* monoclinic Cu₂TiS₃ (C2/m, #12), (201̄) surface plane: ML-DFT (r2SCAN) specific surface energy 0.28 J/m²
* hexagonal Bi₄TeSe₃I₄ (P6₃mc, #186): ML-HSE06+D3 estimated band-gap energy 1.58 eV
* glassy Si₀.₅₁Al₀.₃Ca₀.₁₉O₀.₉₃₆N₀.₄₈₂: ML-r2SCAN with HSE06's shift (remark: a learned potential made the glass; this method failed a lab check) estimated Tauc band gap 5.28 eV
* monoclinic SrAgScSe₃ (P2₁/m, #11): ML-DFT (r2SCAN) static relative permittivity 17.4
* HfTi4Se8 (P2/m): ML-hybrid DFT (HSE06) estimated band-gap energy 0.00 eV
* orthorhombic La₃ScPtRh₄ (Pmma, #51): ML-DFT (r2SCAN) estimated band-gap energy 0.00 eV
* cubic Mg₃Bi₂ (Ia3̄, #206), Ge_Bi center: ML-hybrid DFT (HSE06) (remark: further charges may be stable) (0/-) CTL above the VBM 0.06 eV
* kagome-staircase Ni₃V₂O₈, one nickel and one vanadium atom with their lattice sites swapped, charge: 0: ML-r2SCAN+U close anti-site pair energy 3.38 eV
* ML WSe₂ in contact with Ru(0001): ML-r2SCAN+rVV10 with HSE06 band edges (remark: this method failed a lab check) ΦBn 0.84 eV
* glassy Ga₃₅Ge₂₄Se₄₁ (at.%): ML-r2SCAN+rVV10 (remark: a learned potential made the glass) density ρ 4.97 g/cm^3
* orthorhombic Sr₂ZnSeO₂ (Pnnm, #58): ML-hybrid DFT (HSE06) high-frequency dielectric constant 4.15
* a-Al₀.₉Y₀.₁O₁.₅ in contact with InP: ML-r2SCAN with hybrid band edges (remark: a learned potential made the glass; this method failed a lab check) conduction-edge offset (Al₀.₉Y₀.₁O₁.₅ relative to InP) 2.82 eV
* Mg16RhSi15O48 (P1): ML-DFT (r2SCAN) modulus of rigidity (G) 72 GPa
* glassy (Al₂O₃)₀.₇₉(La₂O₃)₀.₂₁: ML-DFT (r2SCAN) (remark: a learned potential made the glass) ΔEf -3.27 eV/atom
* orthorhombic C₁₀H₁₂Br₆N₄O (Fdd2, #43), V_O center: ML-r2SCAN with HSE06 band edges (remark: further charges may be stable) (+/0) CTL above the VBM 0.51 eV
* PtSn₂ contact on GaSb(110): ML-DFT (r2SCAN) areal energy density of the interface 0.57 J/m²